Properties predicted by machine learning for real and hypothetical materials.

compound; method; remark; result
glassy S44Ge36Ga16Sb4; ML-r2SCAN+D3; a learned potential made the glass; predicted energy gap excluding band tails 1.55 eV
amorphous As81Ta19 oxide; ML-r2SCAN meta-GGA; a learned potential made the glass; predicted energy gap including band tails 3.33 eV
glassy As44Ge29Te23Se4; ML-r2SCAN+D3; a learned potential made the glass; predicted energy gap excluding band tails 1.13 eV
glassy GeO2-Y2O3 (molar ratio 83:17); ML-r2SCAN meta-GGA; a learned potential made the glass; predicted energy gap including band tails 3.74 eV
amorphous Si49Y29Al22 oxide; ML-HSE06 hybrid DFT; a learned potential made the glass; predicted energy gap including band tails 5.74 eV
glassy Si0.64Y0.36O0.97N0.57; ML-r2SCAN meta-GGA; a learned potential made the glass; predicted energy gap including band tails 3.55 eV
amorphous Al42Zr42Sb16 oxide; ML-HSE06 hybrid DFT; a learned potential made the glass; predicted energy gap including band tails 4.72 eV
glassy Se36Te32Si28Ge4; ML-r2SCAN+D3; a learned potential made the glass; predicted energy gap excluding band tails 1.66 eV